Estimated by a model fitted to DFT

CsCl(110)/RbTbS2(10-14) interface / estimated r²SCAN+rVV10 / ideal work of separation: 0.4 J m⁻²
LaCuO3(01-12)/Ru5Si3(010) interface / estimated r²SCAN+rVV10 / ideal work of separation: 3.98 J m⁻²
PdHg(101)/Cu2HgSiSe4(010) interface / estimated r²SCAN+rVV10 (remark: this method failed a lab check: work of separation) / ideal work of separation: 0.84 J m⁻²
tetragonal HfO2(100)/CaSnF6(11-20) interface / estimated r²SCAN+rVV10 / ideal work of separation: 1.09 J m⁻²
Cu(110)/TiGe2(001) interface / estimated r²SCAN+rVV10 / ideal work of separation: 2.63 J m⁻²
Os(10-11)/SnNb2O6(100) interface / estimated r²SCAN+rVV10 (remark: this method failed a lab check: work of separation) / ideal work of separation: 1.51 J m⁻²
Sn(100) coating on B-terminated MgB2(0001) / estimated r²SCAN+rVV10 (remark: this method has passed no lab check, and failed one on pairs that react) / ideal work of separation: 2.3 J m⁻²
RbAu(110)/Sr3GeO(100) interface / estimated r²SCAN+rVV10 / ideal work of separation: 0.73 J m⁻²
I4/mmm WSi2(001) on P63/mmc TaS2(0001) / estimated r²SCAN+rVV10 / ideal work of separation: 1.26 J m⁻²
Zn2SnO4(001) [spinel (100)]/BaZnO2(01-12) interface / estimated r²SCAN+rVV10 / ideal work of separation: 1.94 J m⁻²
DyH2(111)/β-W(111) interface / estimated r²SCAN+rVV10 / ideal work of separation: 3.25 J m⁻²
P21/c TaON(100) on Fm-3m Rb2TeCl6(100) / estimated r²SCAN+rVV10 / ideal work of separation: 0.42 J m⁻²
TiAlN2(001) [rock salt (100)]/CaTi2O4(010) interface / estimated r²SCAN+rVV10 / ideal work of separation: 2.48 J m⁻²
Al(001) coating on Bi2O3(010) / estimated r²SCAN+rVV10 (remark: this method failed a lab check: a work of adhesion's change between two substrates) / ideal work of separation: 1.06 J m⁻²
WN(10-10)/tetragonal YSi2(101) interface / estimated r²SCAN+rVV10 / ideal work of separation: 1.57 J m⁻²
Nb(110) coating on Zr-terminated SrZrO3(101) / estimated r²SCAN+rVV10 (remark: this method failed a lab check: a work of adhesion's change between two substrates) / ideal work of separation: 1.79 J m⁻²
Al(100)/Ti(0001) interface / estimated r²SCAN+rVV10 / ideal work of separation: 3.77 J m⁻²
Pm-3m ThRh3(100) on I4/mcm SrS2(112) / estimated r²SCAN+rVV10 (remark: this method failed a lab check: work of separation) / ideal work of separation: 3.18 J m⁻²
P63/mmc C(0001) on Pbam Ca2SnO4(010) / estimated r²SCAN+rVV10 (remark: this method failed a lab check: work of separation) / ideal work of separation: 0.38 J m⁻²
P6/mmm VB2(10-12) on Cmcm SrSn(001) / estimated r²SCAN+rVV10 / ideal work of separation: 2.28 J m⁻²
P63/mcm Y5Ge3(10-10) on F-43m ScNiBi(110) / estimated r²SCAN+rVV10 (remark: this method failed a lab check: work of separation) / ideal work of separation: 2.12 J m⁻²
Nb(110) on MoN(10−10) (δ-MoN structure) / estimated r²SCAN+rVV10 (remark: this method has passed no lab check, and failed one on pairs that react) / ideal work of separation: 4.16 J m⁻²
SrRuO3(010)/ScPt3(100) interface / estimated r²SCAN+rVV10 / ideal work of separation: 4.06 J m⁻²
Cmcm ScSi(001) on P4/mmm Ca3BN3(110) / estimated r²SCAN+rVV10 (remark: this method failed a lab check: work of separation) / ideal work of separation: 1.4 J m⁻²
Cu3Au(111) coating on YB-terminated YB2(11−21) / estimated r²SCAN+rVV10 (remark: this method has passed no lab check, and failed one on pairs that react) / ideal work of separation: 2.79 J m⁻²
P63/mcm Hf5Si3(10-10) on Fm-3m YB12(100) / estimated r²SCAN+rVV10 / ideal work of separation: 4.59 J m⁻²
CuAl(11-2)/Ti3InN(100) interface / estimated r²SCAN+rVV10 / ideal work of separation: 2.7 J m⁻²
I4/mmm Hf3Te2(001) on P-31m SrSb2O6(10-12) / estimated r²SCAN+rVV10 (remark: this method failed a lab check: work of separation) / ideal work of separation: 0.52 J m⁻²
Ce(111) coating on corundum-structured Ga2O3(11−20) / estimated r²SCAN+rVV10 (remark: this method failed a lab check: a work of adhesion's change between two substrates) / ideal work of separation: 2.75 J m⁻²
LaNi2(100)/Ca3VN3(100) interface / estimated r²SCAN+rVV10 (remark: this method failed a lab check: work of separation) / ideal work of separation: 1.53 J m⁻²
YSi(111)/HoMg(110) interface / estimated r²SCAN+rVV10 / ideal work of separation: 1.97 J m⁻²
Re(0001) coating on BaSO4(100) / estimated r²SCAN+rVV10 (remark: this method failed a lab check: a work of adhesion's change between two substrates) / ideal work of separation: 0.67 J m⁻²